According to ML-HSE06, amorphous Se32As22Sb8S38 (remark: a learned potential made the glass) has a predicted electronic gap not counting tail states of 2.27 eV.